## Al2SiAs2Se2 (P-42m), (100) surface
ML-r2SCAN+rVV10 results
ionisation energy: 5.57 eV

## Nb3HfO6(0001) slab (#148)
ML-r2SCAN results
ionisation energy: 4.06 eV

## C16H14F3N5O(1 1 -1) slab (#4)
ML-r2SCAN+rVV10 results
ionisation energy: 5.68 eV

## Mg2CaB30C6N24 (P-3), (0001) surface
ML-r2SCAN results
ionisation energy: 3.81 eV

## cesium triiodogermanate(1 1 1) slab (#221)
ML-r2SCAN results
ionisation energy: 4.92 eV

## ZnSmIO6 (P312), (0001) surface
ML-r2SCAN results
remark: 4f levels left out
ionisation energy: 7.27 eV

## C6H4PbS2(0 1 1) slab (#14)
ML-r2SCAN+rVV10 results
ionisation energy: 5.01 eV

## Nb2O5 (P213), (100) surface
ML-r2SCAN+D4 results
ionisation energy: 8.00 eV